Crystal & Method & Interface energy per unit area [J/m2] \\
\hline
InAlAs$_2$(110)/rhodium germanide interface & ML-r²SCAN & 0.8 \\